Learned estimates of DFT results for possibly hypothetical materials (not simulated directly)

| Compound | Space group | Case | Method | Remark | Result |
|---|---|---|---|---|---|
| amorphous Al55Si45 oxynitride with 18% N | - | - | an ML model of a learned potential | - | ρ_mass 2.72 g/cc |
| a-SiO2/(In,Pm)Ox/a-HfO2 (In:Pm = 75:25 in the interlayer) | - | - | ML-DFT-r2SCAN | a learned potential made the glass; this method failed a lab check; the HfO2 is largely crystalline | threshold voltage shift ΔVth -0.261 V |
| tetragonal Gd5Fe4Sn30Ge20Os6 | P-4m2 | (100) face | ML-DFT-r2SCAN | - | surface energy per unit area 0.91 J m⁻² |
| orthorhombic CuGeAsTe | Pca2_1 | - | ML-r2SCANh | - | static dielectric constant κ 15.9 |
| tetragonal Sr6LaGaBiAu3 | P4/mmm | - | ML-r2SCAN+rVV10 | - | elastic shear modulus 20.8 GPa |
| HfTaC2 | P4/mmm | (001) surface | an ML model of the study of adsorption in HSE06+D4 (starting from r2SCAN's structures) | - | ΔE_ads of S (HSE06-D4) -1.24 eV |
| Bi3Al5S12 | Ia-3d | - | ML-DFT-r2SCAN | without LO-TO splitting | ω_max(Γ) 493 cm⁻¹ |
| single-layer WSSe (S side down)/In(101) interface | - | - | ML-r2SCAN+rVV10 with HSE06 band edges | this method failed a lab check | Schottky barrier height for electrons 0.25 eV |
| amorphous scandium-antimony-sulfur (7 at.% Sc, 23 at.% Sb and 70 at.% S) | - | - | an ML model of a learned potential | - | ρ_mass 3.44 g/cc |
| Ag3In/AlGaN2(000-1) | - | - | ML-r2SCAN with HSE06 band edges | this method failed a lab check | Schottky barrier height for electrons 3.03 eV |
| SrHf0.5Sn0.5O3/BaSnO3 heterostructure, pseudomorphic on SrZr0.25Hf0.75O3(001) | - | - | an ML model of a dielectric-dependent hybrid + spin-orbit coupling | this method failed a lab check | electron barrier from SrHf0.5Sn0.5O3 into BaSnO3 -3.48 eV |
| Na5FeO4 | Pbca | (210) surface | ML-r2SCAN+U | - | ionization energy 2.96 eV |